RuCuZn₄Nb₆ in Pnma by ML-DFT-r2SCAN -> intraband plasma frequency 2.87 eV